Q: What does ML-r²SCAN+rVV10 give for amorphous Sb44Se51Ta5 (remark: a learned potential made the glass)?
A: The formation energy is -0.2 eV/atom.

Q: What does ML-r²SCAN+rVV10 give for amorphous Sb25B7Te63S5 (remark: a learned potential made the glass)?
A: The formation energy is 0.0 eV/atom.

Task: estimate the ML-r²SCAN+rVV10 result for glassy Zr₀.₄₇Si₀.₃₅Nb₀.₁₁Hf₀.₀₇O₂.₀₅₅ (remark: a learned potential made the glass).
Answer: formation energy -3.3 eV/atom

Q: What does ML-r²SCAN+rVV10 give for glassy H₂₆O₇₄ (mass density 1.680 g cm⁻³) (remark: a learned potential made the glass)?
A: The formation energy is -0.9 eV/atom.

Task: estimate the ML-r²SCAN+rVV10 result for amorphous Si72Al28 oxynitride with 82% N (remark: a learned potential made the glass).
Answer: formation energy -1.5 eV/atom

Q: What does ML-r²SCAN+rVV10 give for glassy La₀.₅₇Al₀.₂₃Zr₀.₂O₁.₆ (remark: a learned potential made the glass)?
A: The formation energy is -3.6 eV/atom.

Q: What does ML-r2SCAN give for melt-quenched amorphous B₆Sr₃Ti₉₁ (remark: a learned potential made the glass)?
A: The formation energy is 0.1 eV/atom.

Q: What does ML-r²SCAN+rVV10 give for amorphous La71Si26Al3 oxynitride with 24% N (remark: a learned potential made the glass)?
A: The formation energy is -3.0 eV/atom.

Q: What does ML-r²SCAN+rVV10 give for glassy HfScOxNy (Hf:Sc = 90:10, O:N = 50:50) (remark: a learned potential made the glass)?
A: The formation energy is -2.7 eV/atom.

Task: estimate the ML-r²SCAN+rVV10 result for glassy Te₀.₃₇Ta₀.₃₇Al₀.₁₆Zr₀.₁O₂.₁₀₅ (remark: a learned potential made the glass).
Answer: formation energy -2.4 eV/atom

Q: What does ML-r²SCAN+rVV10 give for glassy Ti₀.₇₉Zn₀.₁₄La₀.₀₇O₁.₈₂₅ (remark: a learned potential made the glass)?
A: The formation energy is -3.2 eV/atom.

Q: What does ML-r²SCAN+rVV10 give for glassy H₅Hf₆₉N₁₉Zr₇ (mass density 2.535 g cm⁻³) (remark: a learned potential made the glass)?
A: The formation energy is -0.5 eV/atom.

Task: estimate the ML-r2SCAN result for melt-quenched amorphous Co₂₄Ni₄₇W₂₉ (remark: a learned potential made the glass).
Answer: formation energy 0.2 eV/atom

Task: estimate the ML-r²SCAN+rVV10 result for glassy La₀.₅₉B₀.₄₁O₁.₅ (remark: a learned potential made the glass).
Answer: formation energy -3.4 eV/atom

Q: What does ML-r²SCAN+rVV10 give for glassy SiZrOxNy (Si:Zr = 66:34, O:N = 60:40) (remark: a learned potential made the glass)?
A: The formation energy is -2.3 eV/atom.

Task: estimate the ML-r2SCAN result for melt-quenched amorphous Al₇B₁₃Cu₂₅Ni₅₅ (remark: a learned potential made the glass).
Answer: formation energy -0.1 eV/atom